Output of a DFT surrogate (not first-principles results):

BaGe2PtZn (space group P4/nmm), neutral point defect V(Pt), Pt-rich chemical potentials / ML-r2SCAN / formation enthalpy: 2.23 eV
Ca4GeP4 (space group P4_2/nmc), point defect Si(P) / ML-r2SCAN with HSE06 band edges (remark: further charges may be stable) / (+1/0) CTL above the VBM: 0.40 eV